formula  space group  theory  result
Mg2 S2 Se1 Zn1  Cmc21  ML-r2SCAN, quasi-harmonic to first order  r2SCAN-calculated average linear thermal expansivity at T = 300 K 6.1 ppm/K
Ca5 Sb4  Cmce  ML-r2SCAN+rVV10  average linear thermal expansivity at T = 300 K 15.0 ppm/K
Cd1 N2 Si1  I-42d  ML-r2SCAN+rVV10, quasi-harmonic to first order  r2SCAN-calculated average linear thermal expansivity at T = 300 K 3.9 ppm/K
Cs3 Nb1 Te4  Cmmm  ML-r2SCAN+rVV10, quasi-harmonic to first order  r2SCAN-calculated average linear thermal expansivity at T = 300 K 28.2 ppm/K
Fe3 Mg1  Cmm2  ML-r2SCAN, quasi-harmonic to first order  r2SCAN-calculated average linear thermal expansivity at T = 300 K 13.5 ppm/K
B2 Ba1 C1 O6  R-3c  ML-r²SCAN  average linear thermal expansivity at T = 300 K 9.4 ppm/K
Ge2 Mn3 Y1  P6/mmm  ML-r²SCAN  average linear thermal expansivity at T = 300 K 15.0 ppm/K
O11 Pa3 Y4  Cmme  ML-r2SCAN, quasi-harmonic to first order  r2SCAN-calculated average linear thermal expansivity at T = 300 K 7.9 ppm/K